Estimated by a model fitted to DFT

Fm-3m Co2FeAl(110)/Pnma TiB(101) / ML-r2SCAN+rVV10 / work of separation 4.02 J/m²
Im-3m W(110)/F-43m AlAs(110) / ML-r2SCAN+rVV10 (remark: this method failed a lab check: work of separation) / work of separation 2.85 J/m²
Pm-3m ScPt(110)/Pm-3m NdCd(100) / ML-r2SCAN+rVV10 / work of separation 2.3 J/m²
Fm-3m LaMg3(110)/Cmcm BaPd(010) / ML-r2SCAN+rVV10 / work of separation 1.02 J/m²
Pm-3m CsPbF3(110)/Fm-3m BaSe(100) / ML-r2SCAN+rVV10 / work of separation 0.43 J/m²
I4/mcm W2B(211) on Fm-3m Ir(100) / ML-r2SCAN+rVV10 / work of separation 6.08 J/m²
Cmcm ScSi(111) on Pnma MoO3(100) / ML-r2SCAN+rVV10 (remark: this method failed a lab check: work of separation) / work of separation 2.47 J/m²
Pm-3m HfRu(111)/I4/mmm Rb2HgO2(101) / ML-r2SCAN+rVV10 (remark: this method failed a lab check: work of separation) / work of separation 2.04 J/m²
P6/mmm SrAg5(10-10)/Pm-3m RuAl(110) / ML-r2SCAN+rVV10 / work of separation 2.23 J/m²
P-62m TaN(10-10)/P6/mmm SrAg5(0001) / ML-r2SCAN+rVV10 / work of separation 3.1 J/m²
I4/mcm Fe2B(001)/P-1 Ca2V2O7(101) / ML-r2SCAN+rVV10 (remark: this method failed a lab check: work of separation) / work of separation 1 J/m²
Pmn21 WTe2(001)/I4/mmm Pt2Si(101) / ML-r2SCAN+rVV10 / work of separation 0.87 J/m²
Fm-3m Mg2Si(110) on F-43m InAs(110) / ML-r2SCAN+rVV10 / work of separation 1.66 J/m²
P-6m2 LiPd(10-11)/Cmc21 Ag2GeS3(100) / ML-r2SCAN+rVV10 (remark: this method failed a lab check: work of separation) / work of separation 1.45 J/m²
C2/m Ni3Sn4(001)/Fm-3m SrF2(110) / ML-r2SCAN+rVV10 (remark: this method failed a lab check: work of separation) / work of separation 0.43 J/m²
P-6m2 WN(0001)/P213 PtAl(100) / ML-r2SCAN+rVV10 / work of separation 4.37 J/m²